Learned estimates of DFT results for known or invented materials (not calculations)

| Compound | Symmetry | Case | Method | Remark | Result |
|---|---|---|---|---|---|
| silica with a RuIr metal gate | - | - | ML-r2SCAN meta-GGA | a learned potential made the glass | unrelaxed work of separation 0.76 J/m² |
| orthorhombic Sr$_{2}$CdBiSb | Cmc2$_{1}$ | - | ML-r2SCAN+rVV10 | without LO-TO splitting | top optical phonon 166 cm⁻¹ |
| Al4W3Re2O21 | Pc | - | ML-r2SCAN meta-GGA | - | shear modulus 83 GPa |
| tetragonal Na$_{5}$Ho$_{4}$Si$_{4}$O$_{16}$F | I$\bar{4}$ | neutral Si-site vacancy (V$_{Si}$), in the silicon-rich limit | ML-r2SCAN meta-GGA | - | defect formation energy 13.40 eV |